Machine-learning estimates, not calculations

With surrogate r2SCAN+rVV10, we obtain for a film of orthorhombic MoP$_{2}$(010) on cubic Co$_{2}$MnSn(110) an ideal work of separation of 2.35 J m⁻².
Calculations on I41md NbP(001) on Fm-3m SrCl2(111) with surrogate r2SCAN+rVV10 (remark: this method failed a lab check: work of separation) yield an ideal work of separation of 0.8 J m⁻².
With surrogate r2SCAN+rVV10, we obtain for P63/mmc PdTe(10-10) on Pnma ScAlO3(100) (remark: this method failed a lab check: work of separation) an ideal work of separation of 0.46 J m⁻².
Calculations on Im-3m Ta(110) on Fm-3m Al(111) with surrogate r2SCAN+rVV10 yield an ideal work of separation of 3.92 J m⁻².
Calculations on Fm-3m LaMg3(110) on Pna21 CdP2(100) with surrogate r2SCAN+rVV10 (remark: this method failed a lab check: work of separation) yield an ideal work of separation of 1.34 J m⁻².
Calculations on the NbSi$_{2}$(0001)–Cu(111) interface with surrogate r2SCAN+rVV10 (remark: this method has passed no lab check, and failed one on pairs that react) yield an ideal work of separation of 3.32 J m⁻².
Calculations on a film of cubic TbAs(100) on hexagonal Zr(10$\bar{1}$1) with surrogate r2SCAN+rVV10 yield an ideal work of separation of 2.56 J m⁻².
Calculations on P63/mmc Ta4AlC3(0001) on C2/c CaGa4O7(100) with surrogate r2SCAN+rVV10 (remark: this method failed a lab check: work of separation) yield an ideal work of separation of 3.17 J m⁻².
Calculations on P63/mmc MgMoN2(0001) on Fm-3m Li2O(111) with surrogate r2SCAN+rVV10 yield an ideal work of separation of 2.75 J m⁻².
Calculations on P43212 Y2Ge2O7(001) on P42/ncm AuBr(001) with surrogate r2SCAN+rVV10 yield an ideal work of separation of 0.28 J m⁻².
With surrogate r2SCAN+rVV10, we obtain for a film of tetragonal BaHfN$_{2}$(001) on orthorhombic SrHfO$_{3}$(010) an ideal work of separation of 2.81 J m⁻².
With surrogate r2SCAN+rVV10, we obtain for Cmc21 Rb2Se3(010) on Pbca ZnSb(100) an ideal work of separation of 0.31 J m⁻².